ML estimates for known or invented materials (not calculations).

* Rb<sub>4</sub>STe (P4/mmm, no. 123): ML-r2SCAN+rVV10 shifted to the HSE06 gap estimated absorption edge offset above E<sub>g</sub> 0.340 eV
* GeIr<sub>2</sub>PSr (P4/nmm, no. 129): ML-r2SCAN meta-GGA C<sub>abs</sub>/V of a small sphere in water (400–700 nm) 20.5 μm²/μm³